{"formula": "InGaAs (In fraction 0.5)/InAlAs (In fraction 0.5625) heterojunction (substrate: InAs(110))", "xc": "ML-HSE06+SOC", "remark": "this method failed a lab check", "valence band lineup (In0.5Ga0.5As measured from In0.5625Al0.4375As) [eV]": 0.24}
{"formula": "Hg0.6875Zn0.3125Se0.125Te0.875/CdTe heterojunction (substrate: MgTe(001))", "xc": "ML-HSE06+SOC", "remark": "this method failed a lab check", "valence band lineup (Hg0.6875Zn0.3125Se0.125Te0.875 measured from CdTe) [eV]": 0.30}
{"formula": "GaAsP (P fraction 0.0625)/GaAsSb (Sb fraction 0.25) heterojunction (substrate: GaAs(110))", "xc": "ML-HSE06+SOC", "remark": "this method failed a lab check", "valence band lineup (GaAs0.9375P0.0625 measured from GaAs0.75Sb0.25) [eV]": -0.43}
{"formula": "HgCdS (Hg fraction 0.1875)/MgSSe (Se fraction 0.5625) heterojunction (substrate: InP(001))", "xc": "ML-HSE06+SOC", "remark": "this method failed a lab check", "valence band lineup (Hg0.1875Cd0.8125S measured from MgS0.4375Se0.5625) [eV]": 0.48}